1. monoclinic Na3CaGeSbTe6 (space group Pm): ML-r2SCAN+rVV10, without spin-orbit coupling, averaged at 300 K, over all directions average effective mass of holes 0.64 m0
2. triclinic C10H10N4OS (space group P-1): ML-r2SCAN+rVV10 effective mass of holes 7.8 m0
3. AsSBr (space group P21/c): ML-r2SCAN+rVV10 effective mass of holes 1.57 m0
4. orthorhombic Li4CoPtO6 (space group Imm2): ML-r2SCAN+U effective mass of holes 3.14 m0
5. CuSc2GaO5 (space group P-6m2): ML-DFT (r2SCAN) effective mass of holes 3.8 m0
6. orthorhombic Cu3VSe4 (space group Fmm2): ML-DFT (r2SCAN) effective mass of holes 0.78 m0
7. orthorhombic GeOsSe2Br14 (space group Fdd2): ML-r2SCAN+rVV10 effective mass of holes 7.8 m0
8. tetragonal Zn3BeTe4 (space group I-42m): ML-r2SCAN, without spin-orbit coupling, averaged at 300 K, over all directions average effective mass of holes 0.50 m0
9. PrBi2O4Br (space group P4/mmm): ML-DFT (r2SCAN) effective mass of holes 1.09 m0
10. monoclinic K3VO3S (space group P21/m): ML-DFT (r2SCAN) effective mass of holes 10.7 m0
11. Ca3MgSi4N8 (space group Pna21): ML-r2SCAN, averaged at 300 K, over all directions average effective mass of holes 2.99 m0
12. orthorhombic CsEuAl3W2O11 (space group Cmcm): ML-r2SCAN+U effective mass of holes 19.7 m0
13. cubic K2HfBr6 (space group Fm-3m): ML-r2SCAN+rVV10 effective mass of holes 1.33 m0
14. orthorhombic Na2Ga2SeS3 (space group Pmna): ML-r2SCAN+rVV10 effective mass of holes 1.19 m0
15. C3H7N2LiO5 (space group P212121): ML-r2SCAN+rVV10 effective mass of holes 11.0 m0
16. K2TlI3 (space group Immm): ML-r2SCAN+rVV10 effective mass of holes 1.25 m0
17. cubic Na6HgF8 (space group Fm-3m): ML-DFT (r2SCAN) effective mass of holes 6.6 m0
18. orthorhombic Sr2CdO3 (space group Immm): ML-r2SCAN, averaged at 300 K, over all directions average effective mass of holes 1.19 m0
19. Tl6Pt2W3O16 (space group P41): ML-r2SCAN+rVV10 effective mass of holes 3.7 m0
20. Li2ClF (space group Pm): ML-DFT (r2SCAN) effective mass of holes 2.38 m0
21. monoclinic TlMnMgBr5 (space group C2/c): ML-r2SCAN+U+rVV10 effective mass of holes 2.87 m0
22. Zr4CoSb3As4O24 (space group P42cm): ML-r2SCAN+U effective mass of holes 6.4 m0
23. triclinic Pb2(HF2)(NF6)F2 (space group P-1): ML-r2SCAN+rVV10 effective mass of holes 3.14 m0
24. cubic CdO2 (space group Pa-3): ML-DFT (r2SCAN) effective mass of holes 1.13 m0